Estimated by a model fitted to DFT

| Crystal | Functional | Remark | Ideal work of separation (W_sep) [J m⁻²] |
|---|---|---|---|
| ZnRh₂O₄ (100) on top of InP (100) | ML-predicted r2SCAN+rVV10 | - | 3 |
| Re (101̄0) on top of Tm (0001) | ML-predicted r2SCAN+rVV10 | - | 4.1 |
| MoSi₂ (110) on top of Na (111) | ML-predicted r2SCAN+rVV10 | - | 1.2 |
| hexagonal CdS (112̄0) on top of Zn₃Mo₂O₉ (101) | ML-predicted r2SCAN+rVV10 | - | 0.5 |
| Ni (111) on top of SrMg₂N₂ (0001) | ML-predicted r2SCAN+rVV10 | this method failed a lab check: work of separation | 1.6 |
| Ti (0001) on top of Ni₃S₂ (011̄2) | ML-predicted r2SCAN+rVV10 | - | 4 |
| Tm (0001) on top of RuAl (110) | ML-predicted r2SCAN+rVV10 | - | 3.9 |
| Pm-3m PdCu3(100) on P-6m2 NbN(10-11) | ML-predicted r2SCAN+rVV10 | - | 3.5 |